# Output of a DFT surrogate for real and hypothetical materials (not simulated directly)

Calculations on Zr3Co [P2_12_12_1] with ML-r2SCAN yield a formation energy from the elements of -0.11 eV atom⁻¹.

Calculations on Zr2TaSi2 [P4/mbm] with ML-r2SCAN yield a predicted bandgap energy of 0.00 eV.

With ML-r2SCAN, we obtain for the (102) surface of MnCo5Pt6 [P2/m] a specific surface energy of 1.95 J/m2.

Calculations on ZnGaAl2 [P4/mmm] with ML-r2SCAN yield a bare plasma frequency ωpl of 9.91 eV.